{"compound": "KSmP2S6", "space_group": "P1", "system": "at 300 K", "method": "ML-r2SCAN+rVV10", "κ_lat without phonon-isotope scattering [W m-1 K-1]": 1.0}
{"compound": "tetragonal Zr₂RuPtSb₂", "space_group": "I-42d, No. 122", "system": "evaluated at temperature T = 300 K", "method": "ML-r2SCAN", "κ_lat without phonon-isotope scattering [W m-1 K-1]": 12}
{"compound": "orthorhombic Ba₈Si₃Ge₃O₂₀", "space_group": "Pmc2₁, No. 26", "method": "ML-r2SCAN", "average lattice thermal conductivity κ_L at 300 K without isotope scattering (Boltzmann transport equation, r2SCAN) [W m-1 K-1]": 0.8}
{"compound": "monoclinic AgAuTeS₃", "space_group": "P2₁/m, No. 11", "system": "evaluated at temperature T = 300 K", "method": "ML-r2SCAN", "κ_lat without phonon-isotope scattering [W m-1 K-1]": 2.2}